Estimates for ideal, clean interfaces

## tetragonal NbAs (101)/hexagonal BaAgP (0001) interface
ML-predicted r²SCAN+rVV10 results
remark: this method failed a lab check: work of separation
work of separation: 0.99 J/m2

## tetragonal MoO2 (101)/monoclinic AlGa3N4 (010) [wurtzite (11-20)] interface
ML-predicted r²SCAN+rVV10 results
remark: this method failed a lab check: work of separation
work of separation: 2.71 J/m2

## cubic YSe (100)/orthorhombic NiSb2 (101) interface
ML-predicted r²SCAN+rVV10 results
work of separation: 1.44 J/m2

## Re (0001) on top of Zr-terminated orthorhombic perovskite-type SrZrO3 (010)
ML-predicted r²SCAN+rVV10 results
remark: this method failed a lab check: a work of adhesion's change between two substrates
work of separation: 1.64 J/m2

## rhombohedral InBO3 (10-11)/orthorhombic MgSiN2 (010) interface
ML-predicted r²SCAN+rVV10 results
work of separation: 1.7 J/m2

## orthorhombic ZrSi2 (010)/monoclinic TiS3 (001) interface
ML-predicted r²SCAN+rVV10 results
remark: this method failed a lab check: work of separation
work of separation: 2.44 J/m2

## cubic LiF (100)/orthorhombic AlInN2 (010) [wurtzite (10-10)] interface
ML-predicted r²SCAN+rVV10 results
work of separation: 0.8 J/m2

## cubic Pt (110)/rhombohedral MgCN2 (01-12) interface
ML-predicted r²SCAN+rVV10 results
remark: this method failed a lab check: work of separation
work of separation: 0.92 J/m2

## hexagonal NbN (10-11)/hexagonal Hf (10-10) interface
ML-predicted r²SCAN+rVV10 results
work of separation: 4.03 J/m2

## Pm-3m LuPd(111) on R-3m NaInSe2(01-12)
ML-predicted r²SCAN+rVV10 results
remark: this method failed a lab check: work of separation
work of separation: 2.17 J/m2

## P63/mmc Zr(10-10) on I4/mmm Ba2ZrS4(001)
ML-predicted r²SCAN+rVV10 results
remark: this method failed a lab check: work of separation
work of separation: 1.81 J/m2

## Cmcm ZrSi2(010) on P-4m2 AlGaAs2(001) [zincblende (100)]
ML-predicted r²SCAN+rVV10 results
remark: this method failed a lab check: work of separation
work of separation: 2.27 J/m2